Estimated by a model fitted to DFT

## Ba (110)/Ti₅Si₃ (101̄0) (Mn5Si3 structure) interface
surrogate r²SCAN+rVV10 results
remark: this method has passed no lab check, and failed one on pairs that react
work of separation: 1.85 J m⁻²

## trigonal Li₂ZrF₆ (101̄0) on an orthorhombic Ca₂Si (100) substrate
surrogate r²SCAN+rVV10 results
work of separation: 0.63 J m⁻²

## hexagonal VP (101̄0) on an orthorhombic Sc₂S₃ (001) substrate
surrogate r²SCAN+rVV10 results
remark: this method failed a lab check: work of separation
work of separation: 0.57 J m⁻²

## cubic Ir (110) on a cubic Pt (111) substrate
surrogate r²SCAN+rVV10 results
work of separation: 4.65 J m⁻²

## P42/mnm CrO2(110) on P-3m1 HfTe2(0001)
surrogate r²SCAN+rVV10 results
work of separation: 0.7 J m⁻²

## orthorhombic Pd₃B (010) on a trigonal BaMg₂Bi₂ (0001) substrate
surrogate r²SCAN+rVV10 results
remark: this method failed a lab check: work of separation
work of separation: 2.14 J m⁻²

## tetragonal TiGa₃ (112) on a tetragonal GdVO₄ (110) substrate
surrogate r²SCAN+rVV10 results
remark: this method failed a lab check: work of separation
work of separation: 0.96 J m⁻²

## Bi(0001) on Nb2C(0001) (anti-CdI2 structure)
surrogate r²SCAN+rVV10 results
remark: this method has passed no lab check, and failed one on pairs that react
work of separation: 2.14 J m⁻²